P-62m NaO(10-10) on I4mm Pb2SnTiO6(100) [perovskite (110)], fit 2
functional: ML-r²SCAN+rVV10 with HSE06 band edges
Ev(NaO) - Ev(Pb2SnTiO6): -0.27 eV

Ba3HfV2O9 [C2], neutral oxygen vacancy (Vac_O), under oxygen-rich conditions
functional: ML-r²SCAN+U
E_form: 4.36 eV

K2RbTaSe10S3 [P63/m]
functional: ML-r²SCAN
r2SCAN high-frequency relative permittivity: 5.97

Rb2AsP2 [Fmmm]
functional: ML-r²SCAN and r²SCAN+rVV10
static dielectric constant κ: 7.5

CaSn3Te4 [I4132]
functional: ML-r²SCAN
electron effective mass m*: 0.235 m_e

P2/c yttrium tantalate (001)/P63/mmc potassium phosphide (10-10) heterointerface
functional: ML-r²SCAN+rVV10 with HSE06 band edges
Ev(YTaO4) - Ev(K3P): -4.75 eV

double-layer TcSeS
functional: ML-r²SCAN+rVV10
remark: this method failed a lab check
ideal work of separation: 0.332 J m⁻²

crystalline hafnium on an amorphous hafnium silicate substrate, with 4.5 interfacial O atoms per nm²
functional: ML-r²SCAN
remark: a learned potential made the glass; this method failed a lab check
eWF: 3.86 eV

Ag, Zn as a dilute alloying solute
functional: ML-r²SCAN
solution enthalpy referenced to the pure solute element: -0.06 eV

amorphous Hf0.63Ta0.37O2.19
functional: ML-r²SCAN
remark: a learned potential made the glass
static k value: 18.9

Mo3N4 [Cmc21]
functional: ML-r²SCAN
electron-phonon resistivity at 300 K: 62 micro-ohm cm

Sn in Cu at 700 K
functional: ML-r²SCAN
ΔG_seg (bulk → GB): -0.61 eV